ML estimates (not simulated directly):

ML-DFT-r2SCAN gives Fe<sub>4</sub>CoV<sub>2</sub> [R-3m] a bulk modulus of 160 GPa. ML-r²SCAN+rVV10 predicts that BaY<sub>2</sub>Pt [Cmcm] has a bulk modulus of 34.2 GPa. ML-DFT-r2SCAN gives ZrAlBN [P4/nmm] (remark: without LO-TO splitting) a highest zone-center phonon of 794 cm⁻¹. ML-DFT-r2SCAN predicts that a film of crystalline Sc<sub>3</sub>WN<sub>4</sub> on HfO<sub>2</sub> (remark: a learned potential made the glass; this method failed a lab check) has an effective work function of 3.52 eV.